Machine-learning estimates for known or invented materials (not simulated directly).

When glassy Ta0.55La0.28Al0.17Ox is calculated with ML-r²SCAN+rVV10 (remark: a learned potential made the glass), the E_form is -3.30 eV per atom. When glassy SiTaLaOx (Si:Ta:La = 77:18:5) is calculated with ML-r²SCAN+rVV10 (remark: a learned potential made the glass), the E_form is -3.01 eV per atom. When glassy In0.58Zn0.32W0.1Ox is calculated with ML-r²SCAN+rVV10 (remark: a learned potential made the glass), the E_form is -1.79 eV per atom. When glassy In–Ge–P–Te (8 at.% In, 11 at.% Ge, 43 at.% P and 38 at.% Te) is calculated with ML-r²SCAN+rVV10 (remark: a learned potential made the glass), the E_form is 0.04 eV per atom. When glassy Ag–As–Se (21 at.% Ag, 18 at.% As and 61 at.% Se) is calculated with ML-r²SCAN+rVV10 (remark: a learned potential made the glass), the E_form is -0.01 eV per atom. When glassy P–S (15 at.% P and 85 at.% S) is calculated with ML-r²SCAN+rVV10 (remark: a learned potential made the glass), the E_form is -0.04 eV per atom. We ran ML-r²SCAN+rVV10 on glassy Ge–Sb–Te–S (46 at.% Ge, 6 at.% Sb, 25 at.% Te and 23 at.% S) (remark: a learned potential made the glass) and found that its E_form is -0.02 eV per atom. When glassy Ge–Sb–Te (37 at.% Ge, 22 at.% Sb and 41 at.% Te) is calculated with ML-r²SCAN+rVV10 (remark: a learned potential made the glass), the E_form is 0.09 eV per atom.